Estimates from a network trained on simulations (not calculations).

Q: What does ML-HSE06+SOC give for GaSb/Mg0.625Hg0.375Se (substrate: InP(001)) (remark: this method failed a lab check)?
A: The ΔEc (Hg0.375Mg0.625Se relative to GaSb) is -0.73 eV.

Q: What does ML-HSE06+SOC give for GaSb0.75As0.25/Al0.8125In0.1875P (substrate: InP(001)) (remark: this method failed a lab check)?
A: The ΔEc (In0.1875Al0.8125P relative to GaAs0.25Sb0.75) is -0.25 eV.

Task: estimate the ML-HSE06+SOC result for InSb/InP (substrate: GaSb(110)) (remark: this method failed a lab check).
Answer: ΔEc (InP relative to InSb) -0.48 eV

Q: What does ML-HSE06+SOC give for Ga0.0625In0.9375P/In0.3125Ga0.6875As0.8125P0.1875 (substrate: In0.25Al0.75As(110)) (remark: this method failed a lab check)?
A: The ΔEc (In0.3125Ga0.6875As0.8125P0.1875 relative to In0.9375Ga0.0625P) is -0.17 eV.

Task: estimate the ML-HSE06+SOC result for AlAs0.1875P0.8125/In0.25Al0.5625Ga0.1875As on GaAs0.1875P0.8125(001) (remark: this method failed a lab check).
Answer: ΔEc (In0.25Al0.5625Ga0.1875As relative to AlAs0.1875P0.8125) 0.27 eV

Task: estimate the ML-HSE06+SOC result for Ga0.8125In0.1875P/InP0.3125As0.6875 (substrate: CdS(001)) (remark: this method failed a lab check).
Answer: ΔEc (InAs0.6875P0.3125 relative to In0.1875Ga0.8125P) -0.57 eV

Task: estimate the ML-HSE06+SOC result for In0.625Al0.0625Ga0.3125P/In0.3125Al0.6875As on Al0.375Ga0.625As(001) (remark: this method failed a lab check).
Answer: ΔEc (In0.3125Al0.6875As relative to In0.625Al0.0625Ga0.3125P) 0.16 eV

Task: estimate the ML-HSE06+SOC result for AlSb0.875As0.125/Ga0.0625Al0.9375Sb (substrate: GaP0.0625Sb0.9375(001)) (remark: this method failed a lab check).
Answer: ΔEc (Al0.9375Ga0.0625Sb relative to AlAs0.125Sb0.875) 0.01 eV

Task: estimate the ML-HSE06+SOC result for Al0.6875Ga0.3125P0.625Sb0.375/AlAs0.4375P0.5625 on GaAs(001) (remark: this method failed a lab check).
Answer: ΔEc (AlAs0.4375P0.5625 relative to Al0.6875Ga0.3125P0.625Sb0.375) -0.30 eV

Task: estimate the ML-HSE06+SOC result for Ga0.4375In0.5625As/Cd0.3125Mg0.6875S0.125Se0.875 (substrate: InP(110)) (remark: this method failed a lab check).
Answer: ΔEc (Cd0.3125Mg0.6875S0.125Se0.875 relative to In0.5625Ga0.4375As) 0.66 eV

Q: What does ML-HSE06+SOC give for In0.6875Ga0.3125As/In0.5Ga0.5As0.625P0.375 on InP(001) (remark: this method failed a lab check)?
A: The ΔEc (In0.5Ga0.5As0.625P0.375 relative to In0.6875Ga0.3125As) is 0.30 eV.

Q: What does ML-HSE06+SOC give for Al0.1875In0.8125As/Al0.0625In0.9375P (substrate: GaAs(001)) (remark: this method failed a lab check)?
A: The ΔEc (In0.9375Al0.0625P relative to In0.8125Al0.1875As) is 0.27 eV.

Q: What does ML-HSE06+SOC give for AlSb0.125As0.875/AlP0.125As0.875 (substrate: In0.5Ga0.5P(001)) (remark: this method failed a lab check)?
A: The ΔEc (AlAs0.875P0.125 relative to AlAs0.875Sb0.125) is -0.02 eV.

Task: estimate the ML-HSE06+SOC result for Zn0.8125Mg0.1875Se0.1875Te0.8125/MgTe0.5S0.5 (substrate: InP(001)) (remark: this method failed a lab check).
Answer: ΔEc (MgS0.5Te0.5 relative to Zn0.8125Mg0.1875Se0.1875Te0.8125) 0.12 eV

Task: estimate the ML-HSE06+SOC result for Al0.75In0.25P/GaP (substrate: GaAs(001)) (remark: this method failed a lab check).
Answer: ΔEc (GaP relative to In0.25Al0.75P) 0.09 eV

Task: estimate the ML-HSE06+SOC result for Mg0.3125Cd0.6875Te/CdTe0.4375Se0.5625 (substrate: CdTe(110)) (remark: this method failed a lab check).
Answer: ΔEc (CdSe0.5625Te0.4375 relative to Cd0.6875Mg0.3125Te) -0.84 eV